Properties predicted by machine learning for possibly hypothetical materials (not calculations)

Q: What does ML-r2SCAN+rVV10 give for monolayer SnSe on AuIn2(111)?
A: The unrelaxed work of separation is 0.64 J/m².

Q: What does ML-r2SCAN+rVV10 with HSE06 band edges give for YZn(100) [Pm3̄m] deposited on NaMgF₃(010) [Pnma] (remark: this method failed a lab check)?
A: The electron barrier is 2.03 eV.

Task: estimate the ML-r2SCAN meta-GGA result for CaIrAl₄ (space group Cmcm, No. 63).
Answer: energy of formation -0.59 eV per atom

Q: What does ML-r2SCAN meta-GGA give for the (110) face of Y₂MgIr₂ (space group P4/mbm, No. 127)?
A: The surface energy is 1.41 J/m².

Q: What does ML-r2SCAN meta-GGA give for the (011) surface of Sc6Ru5Cu (space group Immm)?
A: The surface energy is 2.02 J/m².

Q: What does ML-r2SCAN+rVV10 give for GeTa₂O₇ (space group P4₂/mmc, No. 131)?
A: The energy of formation is -2.65 eV per atom.

Q: What does ML-r2SCAN meta-GGA give for Sc₂Ga₆As₇S₇ (space group R3̄c, No. 167)?
A: The plasma frequency is 1.35 eV.

Q: What does ML-r2SCAN+U give for the (011̄2) face of CoHfF₆ (space group R3̄m, No. 166) (from the bulk band edges)?
A: The ionization potential is 7.94 eV.